Estimates for ideal, clean interfaces

Compound, Method, Remark, Interfacial work of separation [J m-2]
monoclinic Nb2Se3 (10-1)/monoclinic TaON (100) interface, ML-estimated r2SCAN+rVV10, this method failed a lab check: work of separation, 0.54
Fm-3m Ag(110) on Pnma Sr3GeO(100), ML-estimated r2SCAN+rVV10, this method failed a lab check: work of separation, 1.46
Pm-3m TbZn(100) on P4/nmm BaHfN2(001), ML-estimated r2SCAN+rVV10, this method failed a lab check: work of separation, 1.4
tetragonal CuInSe2 (101)/cubic BaSnO3 (110) interface, ML-estimated r2SCAN+rVV10, -, 0.89
inverse perovskite Ti3InN (111)/face-centered cubic Pd (110) interface, ML-estimated r2SCAN+rVV10, -, 4.63
Ni (111) coating on CdF2 (111), ML-estimated r2SCAN+rVV10, this method failed a lab check: a work of adhesion's change between two substrates, 0.92
hexagonal Ti (0001)/cementite-type Cr3C (010) interface, ML-estimated r2SCAN+rVV10, -, 5.69
orthorhombic Pd3B (010)/cubic ZrB12 (110) interface, ML-estimated r2SCAN+rVV10, -, 3.24
W (110) coating on BeAl2O4 (101), ML-estimated r2SCAN+rVV10, this method failed a lab check: a work of adhesion's change between two substrates, 2.09
Pm-3m BaZrO3(110) on P-4m2 AlInAs2(100) [zincblende (110)], ML-estimated r2SCAN+rVV10, -, 1.72
Pm-3n W(110) on I4/mcm Mo5Ge3(110), ML-estimated r2SCAN+rVV10, -, 5.25
W (110) coating on Ta2Si (112), ML-estimated r2SCAN+rVV10, "this method has passed no lab check, and failed one on pairs that react", 4.84
HfO2 (010) (Pbca)/α-CaF2 (110) interface, ML-estimated r2SCAN+rVV10, -, 1.4
tetragonal Pd4S (001)/rhombohedral LiPb (01-12) interface, ML-estimated r2SCAN+rVV10, -, 2.41
cubic TaIr3 (110)/monoclinic Ga2Se3 (010) interface, ML-estimated r2SCAN+rVV10, this method failed a lab check: work of separation, 2.57
tetragonal BaTiO3 (100)/monoclinic Sb2AsS2 (20-1) interface, ML-estimated r2SCAN+rVV10, -, 0.49